These calculated values have been blurred a little, so none is exact.

The predicted highest transition-state energy among solute hops for diffusion of Ti-site Al via Ti vacancies in TiO2 (P42/mnm, #136, rutile, net charge -5) (remark: The guest and the vacancy have formal charges of one sign, so they may repel, and be kept together only by the definition), using approximate hybrid DFT (HSE06), is 1.7 eV.
We report the approximate hybrid DFT (HSE06) migration barrier within the (0 0 1) plane for Al hopping between interstitial positions in GaN (triply positive) as about 1.1 eV.
For the metastable charge-state transition level (2-/3-) under the CBM for Ti-site Y complexed with Ti-site Mg in anatase TiO2 (I41/amd, #141), the approximate hybrid DFT (HSE06) value is 2.5 eV.
For In on Sn's site next to Sb on Sn's site in rutile SnO2 (P42/mnm), we find the approximate hybrid DFT (HSE06) pairing energy (neutral pair from neutral constituents, positive if bound) to be 2.65 eV.
Note on Zr-site La complexed with Hf-site Ga in ordered Hf0.5Zr0.5O2 (Pc, #7, an ordered alloy) (remark: the host may rearrange around Ga_Hf–La_Zr(0)): pairing energy (Ga_Hf× + La_Zr× ⇌ (Ga_Hf–La_Zr)×, positive if bound) with approximate PBE0 is about 0.83 eV.
With exchange and correlation described by approximate PBE0, the pairing energy (Ti_Hf′′ + Y_Hf′ ⇌ (Ti_Hf–Y_Hf)′′′, positive if bound) for Hf-site Y complexed with Hf-site Ti in monoclinic HfO2 is -0.44 eV.
Q: What is the approximate hybrid DFT (HSE06) charge-state transition level (0/-) under the CBM for Y-site Al in cubic Y2O3? A: about 0.3 eV.
According to approximate DFT (r2SCAN), the highest transition-state energy among solute hops for diffusion of O-site S via O vacancies in Al2O3 (C2/m, #12, θ-phase, doubly positive) equals 1.08 eV.
Next is Si0.75Ge0.25/Si0.8125Ge0.125Sn0.0625 on Si(001), where approximate HSE06 + spin-orbit coupling puts the conduction band offset (Si0.8125Ge0.125Sn0.0625 relative to Si0.75Ge0.25) at -0.09 eV.
Question: For an interstitial fluorine atom at the interface of In0.5Al0.5P grown on (001)-oriented In0.5Ga0.5P (1.55×10¹⁴ per cm²), what is the interfacial segregation energy relative to bulk In0.5Al0.5P in approximate DFT (r2SCAN)? Answer: about 0.0 eV.
The entry for H at an interstitial site complexed with Y-site Ge in bixbyite Y2O3 records the approximate DFT (r2SCAN) charge-state transition level (0/2-) referenced to the VBM as 3.4 eV.
With approximate hybrid DFT (HSE06), the metastable charge-state transition level (-/2-) referenced to the VBM for Cl on Te's site next to P on Te's site in ZnTe (F-43m) (remark: the host may rearrange around Cl_Te–P_Te(-2)) is about 1.92 eV.
Q: What is the approximate hybrid DFT (HSE06) interfacial segregation energy relative to bulk Al0.5Ga0.5As for phosphorus occupying the arsenic site at the boundary between the Al0.5Ga0.5As layer and the underlying GaAs(001) (1.56×10¹⁴ per cm²)? A: about 0.03 eV.
Note on diffusion of Se-site S via Se vacancies in ZnSe (doubly positive): migration barrier for 3D diffusion with approximate DFT (r2SCAN) is about 2.12 eV.
We consider antimony occupying the nitrogen site at the boundary between the AlN layer and the underlying GaN(0001) (2.85×10¹⁴ per cm²), for which the approximate DFT (r2SCAN) interfacial segregation energy relative to bulk AlN is about -2.00 eV.
The value we adopt for the approximate hybrid DFT (HSE06) interfacial segregation energy relative to bulk Al0.25Ga0.75N of In substituting for Al or Ga at the Al0.25Ga0.75N/GaN(0001) interface (2.85×10¹⁴ per cm²) is about 0.00 eV.
Estimated solute partitioning energy from germanium into Si0.5Ge0.5 for O_i at the Si0.5Ge0.5/Ge(001) heterointerface (1.55×10¹⁴ per cm²) (remark: the alloy is an ordered stand-in) (approximate DFT (r2SCAN)): about -1.72 eV.
